Estimated by a model fitted to DFT

{"formula": "baddeleyite-type HfO2", "case": "lithium interstitial next to a vacancy on the oxygen sublattice", "xc": "ML-estimated DFT-HSE06", "remark": "shallow levels aren't counted", "E(+/0) - E_VBM [eV]": 4.76}
{"formula": "4H-SiC", "sg": "P63mc", "case": "Pd on C's site next to Sb on Si's site", "xc": "surrogate DFT-HSE06", "remark": "shallow levels aren't counted", "E(2+/+) - E_VBM [eV]": 0.75}
{"formula": "HfZrO4 (hafnium zirconium oxide)", "sg": "Pc", "case": "substitutional sodium on the zirconium site next to substitutional nitrogen on the oxygen site, ordered arrangement of the alloy atoms", "xc": "ML-DFT-HSE06", "remark": "shallow levels aren't counted", "E(2+/+) - E_VBM [eV]": 1.64}
{"formula": "2H-MoS2", "sg": "P63/mmc", "case": "Ba on Mo's site next to O on S's site", "xc": "ML-estimated DFT-HSE06", "remark": "shallow levels aren't counted", "E(−/2−) - E_VBM [eV]": 0.81}
{"formula": "monoclinic ZrO2", "sg": "P21/c", "case": "Ga on Zr's site next to interstitial O", "xc": "ML-predicted DFT-HSE06", "remark": "shallow levels aren't counted", "E(−/3−) - E_VBM [eV]": 2.7}